orthorhombic Cs4 Ni1 P3 Pd1 Sb1 (space group Imm2, orthorhombic); ML-r2SCAN; conduction-band effective mass 1.28 mₑ
orthorhombic O4 Sr1 V2 (space group Pmmn, orthorhombic); ML-r²SCAN+U; conduction-band effective mass 7.3 mₑ
cubic F6 Mg1 Mn1 Na2 (space group F4̄3m, cubic); ML-r²SCAN+U; conduction-band effective mass 0.55 mₑ
P9H6OS (space group Pc); ML-r²SCAN+rVV10; conduction-band effective mass 1.85 mₑ
triclinic Na2 Se3 Sn1 (space group P1̄, triclinic); ML-r²SCAN+rVV10; conduction-band effective mass 0.41 mₑ
orthorhombic Cu1 Lu1 Se2 (space group Pnma, orthorhombic); ML-r2SCAN; conduction-band effective mass 0.67 mₑ
K4ThBiTe2Br7 (space group P1); ML-r²SCAN+rVV10; conduction-band effective mass 1.99 mₑ
monoclinic As1 Cl6 F9 Sb2 (space group C2/m, monoclinic); ML-r²SCAN+rVV10; conduction-band effective mass 1.50 mₑ
Cs3ZnH5 (space group I4/mcm); ML-r2SCAN; conduction-band effective mass 0.84 mₑ
orthorhombic Ca23 O39 Pb2 Pd1 Sb2 Sn4 (space group Cmmm, orthorhombic); ML-r2SCAN; conduction-band effective mass 2.73 mₑ
rhombohedral Cu3 Nb1 Se1 Te3 (space group R3m, rhombohedral); ML-r²SCAN+rVV10; conduction-band effective mass 1.04 mₑ
monoclinic Bi1 K2 Se4 Y1 (space group P2/m, monoclinic); ML-r²SCAN+rVV10; conduction-band effective mass 0.38 mₑ